{"formula": "AsTeSe2", "sg": "P-1", "xc": "ML-r2SCAN+rVV10", "remark": "without LO-TO splitting", "top optical phonon [cm⁻¹]": 272}
{"formula": "PtGeO3", "sg": "C2/m", "xc": "ML-r2SCAN+rVV10", "remark": "without LO-TO splitting", "top optical phonon [cm⁻¹]": 802}